Estimated by a model fitted to DFT

Crystal, Symmetry, System, Theory, Remark, Result
β-Ga2O3, C2/m, Mo on Ga's site next to interstitial Li, ML-predicted HSE06, shallow levels aren't counted, transition level above valence band (+2/+1) 2.72 eV
monoclinic HfO2, P21/c, Sn_Hf-H_i pair, ML-HSE06, shallow levels aren't counted, position of the +1/-1 level above the VBM 3.9 eV
monoclinic ZrO2, -, Ba on Zr's site next to Si on O's site, surrogate HSE06, shallow levels aren't counted, +2/0 level relative to the VBM 3.3 eV
cubic Sc2O3, -, nearest-neighbour pair of one Nb atom in place of a host Sc atom and interstitial N, surrogate HSE06, shallow levels aren't counted, transition level above valence band (+4/+3) 1.14 eV
diamond cubic Si, -, first-neighbour pair formed by substitutional Pd on the Si site and the O_i defect, ML-predicted HSE06, shallow levels aren't counted, transition level above valence band (+1/0) 0.14 eV
wurtzite AlN, -, Ni_Al substitution paired with a Co atom at an interstitial site, estimated HSE06, shallow levels aren't counted, thermodynamic charge transition level (0/-1) from the valence band 4.3 eV
zinc-blende SiGe, -, "complex of a C_Si substitution and a lithium atom at an interstitial site, an ordered alloy", ML-predicted HSE06, shallow levels aren't counted, transition level above valence band (+1/-1) 1.09 eV
cubic BN, -, single Cr interstitial directly beside one C atom in place of a host B atom, surrogate HSE06, shallow levels aren't counted, ε(+3/+2) − E_V 1.25 eV
zinc-blende ZnS, F-43m, hydrogen interstitial beside calcium on the zinc site, surrogate HSE06, shallow levels aren't counted, +1/-1 level relative to the VBM 2.22 eV
tungstenite (WS2), P6_3/mmc, Re on the W site adjacent to a vanadium interstitial defect, estimated HSE, shallow levels aren't counted, (2+/+) CTL above the VBM 0.32 eV
CaF2, Fm-3m, Mg replacing a Ca atom next to Te at a F site, ML-estimated HSE06, shallow levels aren't counted, transition level above valence band (+1/0) 3.78 eV
quartz-type GeO2, -, Se atom occupying an O site paired with W at a Ge site, estimated HSE06, shallow levels aren't counted, thermodynamic charge transition level (+2/+1) from the valence band 2.73 eV
α-quartz SiO2, -, one H atom in an interstitial position directly beside Te occupying one O site, ML-predicted HSE06, shallow levels aren't counted, transition level above valence band (+2/+1) 0.47 eV
α-Al2O3, -, complex of Li substituting for Al and P on the O sublattice at nearest-neighbour separation, ML-HSE06, shallow levels aren't counted, +1/0 charge-state transition energy above the VBM 3.01 eV
cubic GaAs, -, Hf substituting for Ga beside Ga on the As site, ML-HSE06, shallow levels aren't counted, "0/-1 level, VBM-referenced 0.42 eV"
hexagonal La2O3, -, substitutional Al on the La site and the B_La substitutional defect side by side, surrogate HSE06, shallow levels aren't counted, thermodynamic charge transition level (+1/0) from the valence band 0.86 eV
zircon-type ZrSiO4, -, Ba on Si's site next to Zn on Zr's site, estimated HSE06, shallow levels aren't counted, thermodynamic charge transition level (-1/-2) from the valence band 1.7 eV
β-Si3N4, P63/m, C_i-Fe_i complex, ML-estimated HSE06, shallow levels aren't counted, (+2/+1) level measured from the valence band maximum 1.21 eV
C, Fd-3m, C at an interstitial site next to Ga occupying one C site, estimated HSE06, shallow levels aren't counted, ε(-1/-2) above the valence band maximum 4.3 eV
cuprite Cu2O, -, O vacancy paired with interstitial Li, ML-predicted HSE06, shallow levels aren't counted, E(+1/0) − E_VBM 1.74 eV
cubic BAs, F-43m, F interstitial with the As monovacancy as its nearest neighbour, surrogate HSE06, shallow levels aren't counted, +2/0 thermodynamic level (from VBM) 0.17 eV
MgO, Fm-3m, complex of As in place of one Mg atom and Hf on the Mg site, surrogate HSE06, shallow levels aren't counted, transition level for +4/+3 relative to the VBM 1.46 eV
4H-SiC, -, substitutional Be on the Si sublattice next to Bi on the Si site, surrogate HSE06, shallow levels aren't counted, transition level above valence band (0/-1) 0.67 eV
rhombohedral perovskite LaAlO3, -, substitutional Ge on the La sublattice paired with a Ti atom occupying a La site, estimated HSE06, shallow levels aren't counted, ε(+1/-1) referenced to the valence band edge 3.47 eV